Machine-learning estimates, not calculations

ML-predicted HSE06 predicts that a complex of substitutional Be on the Al site and a vacancy on the O sublattice at nearest-neighbour separation in α-Al2O3 (remark: shallow levels aren't counted) has a ε(+1/0) − E_V of 4.38 eV.